Estimates, from a fitted model

For each compound: ML-estimated thermal conductivity λ [W/m·K]; ML-estimated hardness [gigapascals]; ML-estimated Debye characteristic temperature [kelvin]
Ba0.08Ca0.924Mg0.982Fe0.011Mn0.003C2O6 (space group R-3) = 4.81, 3.84, 557
Cd(HSe)2 (space group P-3m1) = 2.11, 0.92, 162
Cu4N6O13 = 2.38, 2.08, 268
Mn3Sb2 = 2.77, 1.65, 226
AgAl5S8 = 2.33, 3.59, 341
Ca₀.₄₁Sr₀.₅₉F₂ (space group Fm3̄m, cubic) = 4.15, 1.55, 410
NaHSe = 2.32, 0.81, 204
CeCu0.79In1.21 = 5.6, 3.32, 213
BaSb2SnSe6 = 0.53, 1.30, 172
Mg2Ge0.42Si0.58 = 4.03, 5.3, 528
Si₃N₃.₀₁As₀.₇O₀.₂₂ = 15.4, 20.1, 717
Ca₁.₀₀₈Ni₀.₉₈₄Fe₀.₀₀₅Mn₀.₀₀₃C₁.₉₇Ge₀.₀₃O₆ = 4.83, 4.21, 554
Cd₂Ge = 12.1, 2.08, 231
Ba₀.₇Sr₂.₃MgNb₂O₉ (space group P3̄m1, trigonal) = 1.95, 9.9, 476
Br₂Cs₂O₆V₂Zn = 0.98, 2.51, 207
As1.25P0.75O5 = 8.7, 8.8, 569